Approximate values: calculated results with some random noise added.

The approximate r2SCAN number for the migration barrier (in all three dimensions) of migration of the Cr_{Ag}–V_{Ag} pair in fcc elemental silver (Fm-3m, #225) is 0.63 eV.
Within approximate r2SCAN, the migration barrier (along [0 0 1]) for diffusion of interstitial Be in zircon-type ZrSiO4 (I4_1/amd, #141, q = +2) comes to 0.5 eV.
For a system consisting of diffusion of interstitial Pt in hexagonal lanthanum(III) oxide (P-3m1, #164, q = 0), the approximate r2SCAN migration barrier (within the (0 0 1) plane) is about 1.36 eV.
Method: approximate r2SCAN; property: migration barrier (along [0 0 1]); structure: Mn migration by the interstitial mechanism in SnO2 (P42/mnm, rutile, charge +3, unpaired electrons: 4); value: 0.3 eV.
Going by approximate HSE06, the migration barrier (in all three dimensions) for migration of the Sn_{Zn}–V_{Zn} pair in zinc-blende ZnS (F-43m, #216, q = 0) should be 1.5 eV.
Within approximate r2SCAN, the migration barrier (in all three dimensions) for diffusion of interstitial Br in rock-salt magnesia (Fm-3m, #225, q = -1) comes to 1.87 eV.
Property: migration barrier (in all three dimensions); system: diffusion of interstitial Li in ordered zinc-blende Si0.5Ge0.5 (F-43m, #216, q = +1); approximate HSE06 value: 0.5 eV.
Result for migration of the Ge_{Sc}–V_{Sc} pair in bixbyite scandium(III) oxide (Ia-3, #206, q = -2), approximate HSE06 level, migration barrier (in all three dimensions): 2.40 eV.
Question: For diffusion of interstitial vanadium in α-quartz silicon dioxide (P3_221, #154, q = +2, unpaired electrons: 3), what is the migration barrier (along [0 0 1]) in approximate HSE06? Answer: about 0.2 eV.
